Estimated by a model fitted to DFT

{"formula": "cubic ZrB12(111)/cubic TiW(100) [bcc (100)]", "xc": "ML-estimated r²SCAN+rVV10", "interface separation energy [J/m2]": 5.59}
{"formula": "monoclinic ZnV2O6(10-1)/SiO2(101) [I-42d]", "xc": "ML-estimated r²SCAN+rVV10", "interface separation energy [J/m2]": 2.06}
{"formula": "Fm-3m Au(110) on Cmcm CaAg(111)", "xc": "ML-estimated r²SCAN+rVV10", "interface separation energy [J/m2]": 2.43}
{"formula": "tetragonal Ir3Si(101)/rhombohedral Ni3C(01-12)", "xc": "ML-estimated r²SCAN+rVV10", "interface separation energy [J/m2]": 4.56}
{"formula": "bcc Cs(111)/MAX-phase Zr2InN(0001)", "xc": "ML-estimated r²SCAN+rVV10", "interface separation energy [J/m2]": 0.85}
{"formula": "Al(001)/Y-terminated YB2(11−21) (aluminium diboride structure) interface", "xc": "ML-estimated r²SCAN+rVV10", "remark": "this method has passed no lab check, and failed one on pairs that react", "work of interfacial separation per unit area [J/m2]": 2}
{"formula": "P63/mmc MnBi(10-10) on R-3m CuInO2(01-12)", "xc": "ML-estimated r²SCAN+rVV10", "remark": "this method failed a lab check: work of separation", "interface separation energy [J/m2]": 1.05}
{"formula": "hexagonal TiSe(10-10)/β-CdUO4(010)", "xc": "ML-estimated r²SCAN+rVV10", "remark": "this method failed a lab check: work of separation", "interface separation energy [J/m2]": 1.53}
{"formula": "rhombohedral BiI3(01-12)/cubic PbF2(111)", "xc": "ML-estimated r²SCAN+rVV10", "interface separation energy [J/m2]": 0.43}
{"formula": "P-6m2 NbN(10-11) on P63/mmc InGaO3(0001)", "xc": "ML-estimated r²SCAN+rVV10", "remark": "this method failed a lab check: work of separation", "interface separation energy [J/m2]": 2.78}
{"formula": "B1 ErAs(100)/hexagonal Cr2AlC(0001)", "xc": "ML-estimated r²SCAN+rVV10", "interface separation energy [J/m2]": 2.79}
{"formula": "hexagonal TaSi2(0001)/tetragonal Ba2Nb5O9(001)", "xc": "ML-estimated r²SCAN+rVV10", "interface separation energy [J/m2]": 1.9}
{"formula": "Co(0001)/La-terminated La2SiO5(010) (X1 oxyorthosilicate structure) interface", "xc": "ML-estimated r²SCAN+rVV10", "remark": "this method failed a lab check: a work of adhesion's change between two substrates", "work of interfacial separation per unit area [J/m2]": 1.16}
{"formula": "F-43m ZnTe(100) on R-3m KPrS2(10-14)", "xc": "ML-estimated r²SCAN+rVV10", "interface separation energy [J/m2]": 0.61}
{"formula": "cubic CoAl(110)/hexagonal CuScO2(10-10)", "xc": "ML-estimated r²SCAN+rVV10", "remark": "this method failed a lab check: work of separation", "interface separation energy [J/m2]": 1.22}
{"formula": "hexagonal LaSeF(0001)/rhombohedral Ga2O3(0001)", "xc": "ML-estimated r²SCAN+rVV10", "interface separation energy [J/m2]": 1.56}
{"formula": "P6/mmm ThNi2(10-10) on P63/mmc Ho(10-10)", "xc": "ML-estimated r²SCAN+rVV10", "interface separation energy [J/m2]": 3.99}
{"formula": "I4/mmm MoSi2(110) on P4/mmm MnIr(112)", "xc": "ML-estimated r²SCAN+rVV10", "interface separation energy [J/m2]": 4.01}
{"formula": "rhombohedral SbI3(01-12)/orthorhombic Ag2BaSnS4(100)", "xc": "ML-estimated r²SCAN+rVV10", "interface separation energy [J/m2]": 0.53}
{"formula": "P-3m1 PtSe2(0001) on Pm-3m Sc3InN(110)", "xc": "ML-estimated r²SCAN+rVV10", "interface separation energy [J/m2]": 1.77}
{"formula": "rhombohedral Sr2NBr(0001)/rhombohedral Sr2NI(0001)", "xc": "ML-estimated r²SCAN+rVV10", "interface separation energy [J/m2]": 1.1}
{"formula": "orthorhombic GeSe(100)/rhombohedral AlF3(01-12)", "xc": "ML-estimated r²SCAN+rVV10", "interface separation energy [J/m2]": 0.2}
{"formula": "Cmcm Nb2B3(010) on F-43m GaAs(110)", "xc": "ML-estimated r²SCAN+rVV10", "remark": "this method failed a lab check: work of separation", "interface separation energy [J/m2]": 2.6}
{"formula": "cubic ScPd3(111)/hexagonal WN(0001)", "xc": "ML-estimated r²SCAN+rVV10", "interface separation energy [J/m2]": 5.01}
{"formula": "Ga(010)/MoB2(01−12) (rhombohedral MoB2 structure) interface", "xc": "ML-estimated r²SCAN+rVV10", "remark": "this method has passed no lab check, and failed one on pairs that react", "work of interfacial separation per unit area [J/m2]": 2.7}
{"formula": "monoclinic NdSe2(100)/zircon-type TaBO4(110)", "xc": "ML-estimated r²SCAN+rVV10", "interface separation energy [J/m2]": 0.7}
{"formula": "orthorhombic CuSe2(010)/tetragonal KAlF4(102)", "xc": "ML-estimated r²SCAN+rVV10", "remark": "this method failed a lab check: work of separation", "interface separation energy [J/m2]": 0.23}
{"formula": "tetragonal W2B(001)/MgCu2-type HfMo2(110)", "xc": "ML-estimated r²SCAN+rVV10", "interface separation energy [J/m2]": 5.47}
{"formula": "cubic CoSi2(111)/orthorhombic Nb2C(100)", "xc": "ML-estimated r²SCAN+rVV10", "interface separation energy [J/m2]": 3.4}
{"formula": "tetragonal Ti3Ge(110)/cubic antiperovskite Sr3BiN(110)", "xc": "ML-estimated r²SCAN+rVV10", "remark": "this method failed a lab check: work of separation", "interface separation energy [J/m2]": 1.5}
{"formula": "cubic Ge(110)/orthorhombic Sr2Ta2O7(010)", "xc": "ML-estimated r²SCAN+rVV10", "interface separation energy [J/m2]": 0.65}
{"formula": "tetragonal Cu2ZnSiTe4(110)/cubic AlAs(110)", "xc": "ML-estimated r²SCAN+rVV10", "interface separation energy [J/m2]": 0.87}